Calculated results with some random noise added

approximate HSE06 run on 4H-SiC, first-neighbour pair formed by an extra O atom between lattice sites and P on the Si sublattice finished: ε(+1/-1) above the valence band maximum = 2.3 eV
approximate HSE06 run on wurtzite BeO (P63mc), missing Be atom finished: -1/-2 level, VBM-referenced = 2.63 eV
approximate HSE06 run on crystalline InGaZnO4, with Ga and Zn ordered in rows, Al-on-Ga substitution in the first coordination shell of an extra O atom between lattice sites finished: transition level above valence band (0/-2) = 3.14 eV
approximate HSE06 run on α-Al2O3, Ca in place of one Al atom next to Cl substituting for O (remark: Ca_Al–Cl_O(-2) has rearranged away from the named sites; the host may rearrange around Ca_Al–Cl_O(-2); at or just beyond a band edge in HSE06) finished: thermodynamic 0/-2 level above the valence band = 8.2 eV
approximate HSE06 run on tetragonal SrTiO3, vacancy on the oxygen site paired with a V_Ti vacancy (remark: sensitive to the host's soft mode; the perfect host can distort, which the reference lacks; the host may rearrange around v_O–v_Ti(+1)) finished: (+1/-2) level measured from the valence band maximum = 1.01 eV
approximate HSE06 run on 2H-WSe2 (P63/mmc), tungsten vacancy beside niobium on the tungsten site finished: transition level for -1/-2 relative to the VBM = 1.22 eV
approximate HSE06 run on monoclinic Ga2O3, F_O-Fe_Ga complex finished: +1/0 level relative to the VBM = 2.99 eV
approximate HSE06 run on α-quartz SiO2, 1NN complex of S substituting for O with substitutional As on the Si site finished: transition level above valence band (+1/0) = 4.59 eV